Estimated by a model fitted to DFT

According to ML-estimated r2SCAN+rVV10, a film of Au (110) on Ag<sub>3</sub>Sn (100) has a work of separation of 2.11 J/m². According to ML-estimated r2SCAN+rVV10, a film of HfIr<sub>3</sub> (111) on VN (100) has a work of separation of 3.01 J/m². At the ML-estimated r2SCAN+rVV10 level, Pm-3m AuZn(110) on P4/nmm BaHBr(001) (remark: this method failed a lab check: work of separation) shows a work of separation of 0.49 J/m². According to ML-estimated r2SCAN+rVV10, a film of ThNi<sub>2</sub> (10-10) on Ho (0001) has a work of separation of 3.98 J/m².